| compound | symmetry | functional | remark | result |
|---|---|---|---|---|
| Cd₄AsTe₂I | I4̄2m, No. 121 | ML-r2SCAN+rVV10 shifted to the HSE06 gap | - | optical anisotropy Δn (589 nm) 0.04 |
| Ni₃Zn | P4/mmm, No. 123 | ML-DFT-r2SCAN | - | vib. free energy (1000 K) -339 meV atom⁻¹ |
| In(001) contact to Sr₂GeSe₄(010) | - | ML-r2SCAN+rVV10 with HSE06 band edges | this method failed a lab check | p-type Schottky barrier height 1.8 eV |
| ordered Ba₂Mg₁₂Si₃.₇₅Ge₁.₂₅ | R3̄m, No. 166 | ML-DFT-r2SCAN | - | imaginary part of the interband dielectric function at 3 eV 16 |